{"compound": "Cs₂SeCl₄", "space_group": "I4/mmm", "method": "ML-r2SCAN+rVV10 shifted to the HSE06 gap", "direct-transition absorption onset at α = 1 × 10⁴ cm⁻¹ [eV]": 4.20}
{"compound": "MgAl2TeSe3", "space_group": "P1", "method": "ML-r2SCAN+rVV10 shifted to the HSE06 gap", "direct-transition absorption onset at α = 1 × 10⁴ cm⁻¹ [eV]": 3.51}
{"compound": "Sr₂MnWO₆", "space_group": "P4/mmm", "method": "ML-r2SCAN+U shifted to the HSE06 gap", "direct-transition absorption onset at α = 1 × 10⁴ cm⁻¹ [eV]": 2.50}
{"compound": "Cu₂GeP₂O₇", "space_group": "P-1", "method": "ML-r2SCAN shifted to the HSE06 gap", "direct-transition absorption onset at α = 1 × 10⁴ cm⁻¹ [eV]": 3.75}
{"compound": "C₁₂H₁₃F₃O", "space_group": "P2₁", "method": "ML-r2SCAN+rVV10 shifted to the HSE06 gap", "direct-transition absorption onset at α = 1 × 10⁴ cm⁻¹ [eV]": 5.16}
{"compound": "potassium hydrosulfide (KSH)", "space_group": "P2₁/m", "method": "ML-r2SCAN shifted to the HSE06 gap", "direct-transition absorption onset at α = 1 × 10⁴ cm⁻¹ [eV]": 4.57}
{"compound": "Ca₄ZnTeSe₄", "space_group": "P312", "method": "ML-r2SCAN+rVV10 shifted to the HSE06 gap", "direct-transition absorption onset at α = 1 × 10⁴ cm⁻¹ [eV]": 2.79}
{"compound": "Al₂CS", "space_group": "I-42d", "method": "ML-r2SCAN shifted to the HSE06 gap", "direct-transition absorption onset at α = 1 × 10⁴ cm⁻¹ [eV]": 3.82}
{"compound": "Mn₄In₃F₁₂", "space_group": "C2/c", "method": "ML-r2SCAN+U shifted to the HSE06 gap", "direct-transition absorption onset at α = 1 × 10⁴ cm⁻¹ [eV]": 3.56}
{"compound": "Tl2MnSiS4", "space_group": "P21", "method": "ML-r2SCAN+rVV10 shifted to the HSE06 gap", "direct-transition absorption onset at α = 1 × 10⁴ cm⁻¹ [eV]": 2.77}
{"compound": "C12H15I2NO4", "space_group": "P-1", "method": "ML-r2SCAN+rVV10 shifted to the HSE06 gap", "direct-transition absorption onset at α = 1 × 10⁴ cm⁻¹ [eV]": 3.85}
{"compound": "CsCaScF₆", "space_group": "P312", "method": "ML-r2SCAN shifted to the HSE06 gap", "direct-transition absorption onset at α = 1 × 10⁴ cm⁻¹ [eV]": 9.18}